## Dy3TeO6(BO3) in P63, no. 173
ML-r2SCAN meta-GGA results
highest polar LO phonon frequency: 1349 cm-1

## Rb2PdCl2F4 in I4/mmm, no. 139
ML-r²SCAN and r²SCAN+rVV10 results
highest polar LO phonon frequency: 587 cm-1

## Cu2ZnGeTe2S2 in Pmn21, no. 31
ML-r2SCAN meta-GGA results
highest polar LO phonon frequency: 342 cm-1

## Sr2SiPo2S2 in P21/m, no. 11
ML-r²SCAN and r²SCAN+rVV10 results
highest polar LO phonon frequency: 519 cm-1

## KMg10MnSe4S8 in Fddd, no. 70
ML-r²SCAN+rVV10 and r²SCAN results
highest polar LO phonon frequency: 406 cm-1

## K2Mg(NH2)4 in P4/mmm
ML-r2SCAN meta-GGA results
highest polar LO phonon frequency: 3565 cm-1

## Cs3PdF7 in P4/mbm, no. 127
ML-r²SCAN+U and HSE06 results
highest polar LO phonon frequency: 618 cm-1

## MgAuF5 in P-1
ML-r2SCAN meta-GGA results
highest polar LO phonon frequency: 693 cm-1

## BeS in P63/mmc
ML-PBEsol+U results
highest polar LO phonon frequency: 579 cm-1

## Al2(HAsO3)3 in P63/m, no. 176
ML-r2SCAN meta-GGA results
highest polar LO phonon frequency: 2977 cm-1

## Ge3SeS2 in P3m1
ML-r²SCAN+U and HSE06 results
highest polar LO phonon frequency: 298 cm-1

## Ba4Mn3O10 in Cmce
ML-r²SCAN+U and HSE06 results
highest polar LO phonon frequency: 757 cm-1

## BaZnCa2Sb2O in I4mm, no. 107
ML-r²SCAN+rVV10 and r²SCAN results
highest polar LO phonon frequency: 391 cm-1

## Sn2Ge2O6 in P21/c
ML-r²SCAN and r²SCAN+rVV10 results
highest polar LO phonon frequency: 848 cm-1

## Ba2SrCaSb2O in Immm, no. 71
ML-r²SCAN+rVV10 and r²SCAN results
highest polar LO phonon frequency: 335 cm-1

## SnVO4 in I41md, no. 109
ML-r²SCAN and HSE06 results
highest polar LO phonon frequency: 796 cm-1

## FrPbCl3 in Pnma, no. 62
ML-r²SCAN+rVV10 and r²SCAN results
highest polar LO phonon frequency: 217 cm-1

## MgGeN2 in Pna21, no. 33
ML-r2SCAN meta-GGA results
highest polar LO phonon frequency: 819 cm-1

## Ba2Al2O5 in Ima2, no. 46
ML-r2SCAN meta-GGA results
highest polar LO phonon frequency: 827 cm-1

## PdIn2GeS4 in P1, no. 1
ML-r2SCAN meta-GGA results
highest polar LO phonon frequency: 380 cm-1

## Ba2YCu5S6 in C2/m
ML-r²SCAN and r²SCAN+rVV10 results
highest polar LO phonon frequency: 354 cm-1

## Zr3SnO8 in P63mc, no. 186
ML-r²SCAN+U and HSE06 results
highest polar LO phonon frequency: 759 cm-1

## LaMgCr5Co4O23 in P1, no. 1
ML-r²SCAN+U and HSE06 results
highest polar LO phonon frequency: 1014 cm-1

## GaIrSe3 in R-3
ML-r²SCAN and r²SCAN+rVV10 results
highest polar LO phonon frequency: 259 cm-1